Estimates for ideal, clean interfaces

According to estimated r2SCAN+rVV10, a film of ScNiBi(110) on Ba2ZnN2(110) has a work of separation W_sep of 1.3 J m-2.

At the estimated r2SCAN+rVV10 level, a film of Nb4N5(001) on TiB2(10-12) shows a work of separation W_sep of 3.7 J m-2.